Estimated by a model fitted to DFT

{"formula": "hexagonal GaN", "sg": "No. 186", "case": "Ti_i diffusion, wurtzite, q = +4", "xc": "estimated r²SCAN", "migration barrier [eV]": 1.75}